Estimated by a model fitted to DFT

2H-WSe2, nearest-neighbor pair of a H_i interstitial and nickel on the tungsten site
functional: estimated HSE06
binding energy of the pair in charge state +1: 0.22 eV

InGaZnO4 (P2/m), W on Zn's site next to Y on Zn's site, an ordered alloy
functional: ML-HSE06
Fermi-level-dependent binding energy at the valence band's top: -1.06 eV

diamond, sulfur atom occupying a carbon site next to interstitial fluorine
functional: surrogate HSE06
binding energy (positive if they attract) (Fermi level at mid-gap): 2.56 eV

α-Ge, B at a site normally held by Ge directly beside F at an interstitial site
functional: estimated HSE06
binding energy (positive if they attract) (Fermi level at the valence band's top): 0.72 eV

rutile GeO2 (P4_2/mnm), complex formed by the vanadium interstitial and substitutional hafnium on the germanium site
functional: estimated DFT-HSE06
E_bind ((Hf_Ge-vanadium_i)^+2 from Hf_Ge^0 + vanadium_i^+2, positive means attraction): 0.23 eV

diamond cubic silicon (Fd-3m), interstitial vanadium atom next to a substitutional Te impurity
functional: surrogate HSE06
complex binding energy (positive means attraction) for Te_Si⁰ + vanadium_i⁰ ⇌ (Te_Si-vanadium_i)⁰: 0.98 eV

wurtzite GaN (P63mc), complex of Hf in place of one Ga atom and Mn in place of one Ga atom
functional: ML-predicted HSE06
binding energy of the +2 complex: -0.23 eV

α-Al2O3, O_i defect in the first coordination shell of the F_O substitutional defect
functional: ML-predicted HSE06
neutral binding energy: 4.56 eV

ZrSiO4 (I41/amd), Ga_Si substitutional defect immediately neighbouring P on the Zr sublattice
functional: estimated HSE06
fixed-charge binding energy (q = 0): 0.79 eV

hexagonal La2O3, first-neighbour pair formed by Fe substituting for La and an interstitial H atom
functional: ML-predicted HSE06
E_B (neutral): 2.95 eV

4H-SiC, chlorine at a silicon site paired with nitrogen replacing a carbon atom
functional: estimated HSE06
stabilization energy of the pair in Cl_Si(+2) + N_C(+1) → Cl_Si–N_C(+3): -0.45 eV

wurtzite BeO (P63mc), Si_Be-W_Be complex
functional: estimated HSE06
stabilization energy of the pair in Si_Be(0) + W_Be(0) → Si_Be–W_Be(0): 1.35 eV

baddeleyite (ZrO2), Nb on Zr's site next to W on Zr's site
functional: ML-estimated HSE06
pair binding energy (Nb_Zr(-1) + W_Zr(-1) → Nb_Zr–W_Zr(-2)): -0.08 eV

bixbyite In2O3 (Ia-3), V_In defect and Be at an interstitial site on neighbouring sites
functional: ML-estimated HSE06
binding energy (attraction positive) for v_In(-3) + Be_i(+2) → v_In–Be_i(-1): 4.27 eV

zinc-blende AlAs (F-43m), H_i interstitial beside fluorine replacing an arsenic atom
functional: ML-estimated HSE06
complex binding energy with E_F at the valence band's top: 0.18 eV

cubic BAs (F-43m), La in place of one B atom paired with Lu on the B site
functional: estimated HSE06
binding energy (positive if they attract) (between neutral defects): 0.03 eV

zinc-blende GaSb, Mg on Ga's site next to a vacancy of Ga
functional: surrogate HSE06
binding energy (positive if they attract) (Mg_Ga(-1) + v_Ga(-1) + h⁺ → Mg_Ga–v_Ga(-1)): 0.27 eV

monoclinic Ga2O3, Mo on Ga's site next to S on O's site
functional: ML-HSE06
energy lowering upon pairing, Mo_Ga(+1) + S_O(0) → Mo_Ga–S_O(+1): -0.03 eV

zinc-blende ZnS, aluminum replacing a zinc atom paired with beryllium substituting for zinc
functional: ML-HSE06
binding energy in the neutral charge state: 0.06 eV

bulk 2H-WS2, Sc on the W site paired with substitutional Se on the S sublattice
functional: estimated HSE06
neutral-state association energy: 0.01 eV

zinc-blende CdTe (F-43m), Zr_Cd substitution next to the tellurium vacancy
functional: ML-predicted HSE06
E_B (neutral): 0.56 eV

SiGe, ordered as zinc blende (the real alloy is random), empty Ge lattice site adjacent to a single As atom replacing Ge
functional: ML-predicted HSE06
binding energy of the neutral pair: 1.12 eV

zinc-blende ZnSe, complex of Mo on the Zn site and interstitial Cu
functional: ML-HSE06
binding energy (positive if they attract) (Fermi level at mid-gap): 0.25 eV

zinc-blende GaAs (F-43m), interstitial Na as a nearest neighbour of a single C atom replacing As
functional: ML-estimated HSE06
binding energy (positive if they attract) (C_As(-1) + Na_i(+1) → C_As–Na_i(0)): 0.25 eV